Surrogate-model predictions for materials that may not exist

ML-r2SCAN meta-GGA gives a neutral missing nitrogen atom (v_N) in Th4N3 (space group I4/mmm) (N-rich conditions) a formation enthalpy of 3.90 eV.

ML-r2SCAN+rVV10 gives amorphous Hf62N38 oxide (remark: a learned potential made the glass) a formation energy E_f of -2.97 eV atom⁻¹.

ML-r2SCAN with HSE06 band edges gives C on O's site in Li3SbO4 (space group P2/c) (in the growth that favours it most) (remark: further charges may be stable) a formation energy (E_F = E_g/2) of 5.14 eV.

ML-r2SCAN meta-GGA predicts that RbMn7Ge2 (space group Cmcm) has a shear modulus of 23.8 GPa.

ML-r2SCAN+rVV10 with HSE06 band edges predicts that the ML ZrS3/TiS2 interface (remark: this method failed a lab check) has an electron Schottky barrier of 1.20 eV.

ML-r2SCAN meta-GGA gives the (001) face of ordered In0.5Ga0.5P (space group P-4m2) a surface energy γ of 1.00 J/m2.

ML-r2SCAN+rVV10 predicts that ordered RaSr0.25Ca1.75P2 (space group P-1) (at a temperature of 300 K) has a lattice thermal conductivity κ_l in the absence of isotopic disorder of 1.27 W/mK.

ML-r2SCAN meta-GGA gives the iron–silicon anti-site defect pair in Y2FeCo4Si3 (space group P-4m2) (charge: 0) a defect formation energy E_form of a closely spaced antisite pair of 0.71 eV.